Surrogate-model predictions

2H-tungsten diselenide, Sr at the W position next to a vanadium interstitial defect / ML-predicted HSE06 (remark: shallow levels aren't counted) / charge-state transition level (+/0) under the CBM 1.16 eV
cubic BAs [F-43m], Ba on B's site next to Ga on B's site / surrogate HSE06 (remark: shallow levels aren't counted) / charge-state transition level (+/0) under the CBM 1.2 eV
m-zirconium oxide, Al at the Zr position next to a Zr self-interstitial / estimated HSE06 (remark: shallow levels aren't counted) / charge-state transition level (0/−) under the CBM 0.47 eV
CuAu-I ordered InGaAs₂, Be at the Ga position next to Fe at the Ga position, an ordered alloy / ML-HSE06 (remark: shallow levels aren't counted) / charge-state transition level (0/−) under the CBM 0.51 eV
magnesia, Cd at the Mg position next to Mn at the Mg position / surrogate HSE06 (remark: shallow levels aren't counted) / charge-state transition level (3+/2+) under the CBM 6.22 eV
sinoite (disilicon dinitride oxide), F at the O position next to Zn at the Si position / estimated HSE06 (remark: shallow levels aren't counted) / charge-state transition level (+/0) under the CBM 6.41 eV
anatase titania, Ta at the Ti position next to a C interstitial defect / ML-estimated HSE06 (remark: shallow levels aren't counted) / charge-state transition level (2+/+) under the CBM 0.33 eV
wurtzite ZnO [P63mc], interstitial Mn next to interstitial Zn / surrogate HSE06 (remark: shallow levels aren't counted) / charge-state transition level (2+/+) under the CBM 0.43 eV
cubic yttrium(III) oxide, Mo at the Y position next to an O self-interstitial / ML-predicted HSE06 (remark: shallow levels aren't counted) / charge-state transition level (−/2−) under the CBM 1.15 eV
zinc-blende SiGe, As at the Si position next to La at the Si position, an ordered alloy / surrogate HSE06 (remark: shallow levels aren't counted) / charge-state transition level (+/0) under the CBM 0.89 eV
gallium(III) nitride, Be at the Ga position next to a vanadium interstitial defect / surrogate HSE06 (remark: shallow levels aren't counted) / charge-state transition level (+/0) under the CBM 0.59 eV
alpha-quartz SiO2 [P3221], interstitial N next to interstitial N / surrogate HSE06 (remark: shallow levels aren't counted) / charge-state transition level (+/0) under the CBM 5.33 eV
silicon, Cl interstitial defect next to a Na interstitial defect / ML-predicted HSE06 (remark: shallow levels aren't counted) / charge-state transition level (+/0) under the CBM 0.28 eV
baddeleyite-type hafnium dioxide, As at the O position next to Zr at the Hf position / estimated HSE06 (remark: shallow levels aren't counted) / charge-state transition level (+/−) under the CBM 3.28 eV